Surrogate-model predictions

V(110) on Mo2N(001) (anti-anatase structure) by surrogate r2SCAN+rVV10 (remark: this method has passed no lab check, and failed one on pairs that react) => work of separation (WoS) 4.98 J/m^2
TiRu (110)/Ti3Ge (110) interface by surrogate r2SCAN+rVV10 => work of interfacial separation 3.76 J/m^2